Neural-network predictions for possibly hypothetical materials:

## monoclinic Co2Cu3Sn8 in P2/m
ML-r²SCAN results
highest plasma frequency: 4.78 eV

## orthorhombic MoFe14Ga in Cmmm
ML-r²SCAN results
highest plasma frequency: 3.74 eV

## hexagonal AuSi11 in P6/mmm
ML-r²SCAN results
highest plasma frequency: 3.47 eV

## ZrMn3Si2 in I4mm
ML-r²SCAN results
highest plasma frequency: 2.42 eV

## tetragonal Co4Zn3Sn in I4/mmm
ML-r²SCAN results
highest plasma frequency: 3.85 eV

## monoclinic Y2AuGe in P2_1/m
ML-r²SCAN results
highest plasma frequency: 3.60 eV

## Mg4ScAu5 in P4/mmm
ML-r²SCAN results
highest plasma frequency: 7.23 eV

## tetragonal CaPd2PtB in P4/mmm
ML-r²SCAN results
highest plasma frequency: 4.57 eV

## Ti2Co3Ge in P63/mmc
ML-r²SCAN results
highest plasma frequency: 3.18 eV

## monoclinic WTi5Rh2 in C2/m
ML-r²SCAN results
highest plasma frequency: 3.71 eV

## tetragonal Sr2Ag4Sb2AsAu4 in I4/mmm
ML-r²SCAN results
highest plasma frequency: 4.07 eV

## Ba2Pd4VGe3 in P-4m2
ML-r²SCAN+rVV10 results
highest plasma frequency: 3.15 eV

## triclinic Ru2RhAu3 in P-1
ML-r²SCAN results
highest plasma frequency: 4.51 eV

## La10Y20Mg3Ta2Pt4 in Cmcm
ML-r²SCAN results
highest plasma frequency: 1.93 eV

## Ni2AuIn4 in R-3m
ML-r²SCAN results
highest plasma frequency: 6.66 eV

## orthorhombic Tb5Ni2Ag4 in Pbam
ML-r²SCAN results
highest plasma frequency: 3.55 eV